Surrogate-model predictions

monoclinic HfO2, Ag_Hf-Mg_Hf pair
functional: ML-predicted HSE06
remark: shallow levels aren't counted
energy of the -4/-5 transition above the valence band top: 2.71 eV

SiC (P63mc), Mg_Si + V_Si complex in the -1 charge state, 4H
functional: ML-predicted HSE06
migration barrier: 4.65 eV